Surrogate-model predictions for real and hypothetical materials

Formula & Method & Remark & Mean coordination number (MCN) \\
\hline
amorphous As19Se50Te31 & ML-r²SCAN+rVV10 & a learned potential made the glass & 2.2 \\
Fe77Co14B9 metallic glass & ML-r²SCAN & a learned potential made the glass & 12.5 \\
Ti81B12Co7 metallic glass & ML-r²SCAN & a learned potential made the glass & 12.0 \\
amorphous Si82H18 at 2.066 g/cm³ & ML-r²SCAN+rVV10 & a learned potential made the glass; the potential biases the coordination & 4.0 \\